Provenance: each value below was estimated by a machine-learned model emulating the named method, and none was calculated or measured. Some random noise has been added.

With exchange and correlation described by surrogate HSE06, the association energy (energy released on pairing, with all species neutral) for Hf substituting for Ge paired with one H atom in place of a host Ge atom at nearest-neighbour distance in SiGe, ordered as zinc blende (the real alloy is random) is 2.1 eV.
The surrogate HSE06 data give the defect binding energy (pair and separate parts all uncharged, positive means bound) for P at a site normally held by Ge as a nearest neighbour of an extra Pd atom between lattice sites in SiGe, ordered as zinc blende (the real alloy is random) as about 0.9 eV.
Method: surrogate HSE06; property: binding energy (cost of moving the two defects far apart, all species neutral); structure: interstitial S and P on the Ge sublattice on neighbouring sites in SiGe; value: 0.9 eV.
For the pair binding energy for an interstitial Ag atom and interstitial Co side by side in germanium (remark: all defects neutral), the surrogate HSE06 value is 0.9 eV.
If you need the defect binding energy (pair and separate parts all uncharged, positive means bound) for an interstitial N atom in the first coordination shell of Mg occupying one Ge site in SiGe, ordered as zinc blende (the real alloy is random), surrogate HSE06 gives 2.4 eV.
The surrogate HSE06 number for the incremental binding energy (separate cluster and interstitial minus the combined complex, all neutral) of one Cl atom in an interstitial position added to the B2V cluster in Si is about 4.9 eV.
Estimated pairwise binding energy for silicon containing the Y-on-Si substitution and one O atom in an interstitial position as nearest neighbours (remark: all defects neutral) (surrogate HSE06): 1.1 eV.
At the surrogate HSE06 level, the pair dissociation energy (energy needed to split the neutral pair into isolated neutral defects) for SiGe, ordered as zinc blende (the real alloy is random) containing the Ba-on-Si substitution and a single C interstitial as nearest neighbours is 1.8 eV.
